| Compound | Method | Remark | Predicted band gap energy by the Tauc method [eV] |
|---|---|---|---|
| amorphous Ga24.2Al18.1Sr4.2O25.1N28.4 | ML-r2SCAN with HSE06's shift | a learned potential made the glass; this method failed a lab check | 3.2 |
| amorphous Ge40Te35Sn25 | ML-r2SCAN with HSE06's shift | a learned potential made the glass; this method failed a lab check | 0.3 |
| amorphous Te-Se-Ge (22 at.% Se and 4 at.% Ge, balance Te) | ML-r2SCAN with HSE06's shift | a learned potential made the glass; this method failed a lab check | 0.6 |
| amorphous B-Si-P-Al-O (cation ratio B:Si:P:Al = 32:31:29:8) | ML-r2SCAN with HSE06's shift | a learned potential made the glass; this method failed a lab check | 7.7 |
| amorphous Bi-Te-O (cation ratio Bi:Te = 74:26) | ML-r2SCAN with HSE06's shift | a learned potential made the glass; this method failed a lab check | 3.3 |
| amorphous S-Zr-Se-Sb (20 at.% Zr, 19 at.% Se and 14 at.% Sb, balance S) | ML-r2SCAN with HSE06's shift | a learned potential made the glass; this method failed a lab check | 1.8 |
| amorphous Bi-Al-Ba-O (cation ratio Bi:Al:Ba = 80:16:4) | ML-r2SCAN with HSE06's shift | a learned potential made the glass; this method failed a lab check | 3.1 |
| amorphous Si-Ge-Y-O (cation ratio Si:Ge:Y = 54:38:8) | ML-r2SCAN with HSE06's shift | a learned potential made the glass; this method failed a lab check | 5.6 |
| amorphous Ti-Zn-Zr-O (cation ratio Ti:Zn:Zr = 54:26:20) | ML-r2SCAN with HSE06's shift | a learned potential made the glass; this method failed a lab check | 4.2 |
| amorphous Zr-Hf-Ba-Si-O (cation ratio Zr:Hf:Ba:Si = 62:16:12:10) | ML-r2SCAN with HSE06's shift | a learned potential made the glass; this method failed a lab check | 5.3 |
| amorphous Ti-Hf-Zr-Mg-O (cation ratio Ti:Hf:Zr:Mg = 43:40:10:7) | ML-r2SCAN with HSE06's shift | a learned potential made the glass; this method failed a lab check | 4.3 |
| amorphous Sn4Te54Se42 | ML-r2SCAN with HSE06's shift | a learned potential made the glass; this method failed a lab check | 0.7 |
| amorphous P-Si-La-O (cation ratio P:Si:La = 74:19:7) | ML-r2SCAN with HSE06's shift | a learned potential made the glass; this method failed a lab check | 7.0 |
| amorphous La80Lu15Sb5 oxide | ML-r2SCAN with HSE06's shift | a learned potential made the glass; this method failed a lab check | 4.6 |
| amorphous Zr-Al-Si-Ta-O (cation ratio Zr:Al:Si:Ta = 38:30:23:9) | ML-r2SCAN with HSE06's shift | a learned potential made the glass; this method failed a lab check | 5.3 |
| amorphous Ti-La-Si-Zr-O (cation ratio Ti:La:Si:Zr = 55:21:17:7) | ML-r2SCAN with HSE06's shift | a learned potential made the glass; this method failed a lab check | 4.3 |
| amorphous Hf19.3Si16.4O50.2N14.1 | ML-r2SCAN with HSE06's shift | a learned potential made the glass; this method failed a lab check | 4.4 |
| amorphous S-Te-Sb (40 at.% Te and 19 at.% Sb, balance S) | ML-r2SCAN with HSE06's shift | a learned potential made the glass; this method failed a lab check | 0.8 |
| amorphous Hf37Fe35Zr28 oxide | ML-r2SCAN with HSE06's shift | a learned potential made the glass; this method failed a lab check | 4.3 |
| amorphous Zn-Zr-O (cation ratio Zn:Zr = 80:20) | ML-r2SCAN with HSE06's shift | a learned potential made the glass; this method failed a lab check | 3.1 |
| amorphous Hf-Zr-Al-O (cation ratio Hf:Zr:Al = 76:17:7) | ML-r2SCAN with HSE06's shift | a learned potential made the glass; this method failed a lab check | 5.4 |
| amorphous Si19.4Mg8.6B7.3Al7.8O30.7N26.2 | ML-r2SCAN with HSE06's shift | a learned potential made the glass; this method failed a lab check | 5.1 |
| amorphous Sb18In21Se61 | ML-r2SCAN with HSE06's shift | a learned potential made the glass; this method failed a lab check | 1.4 |
| amorphous Se-P-Si (32 at.% P and 10 at.% Si, balance Se) | ML-r2SCAN with HSE06's shift | a learned potential made the glass; this method failed a lab check | 1.9 |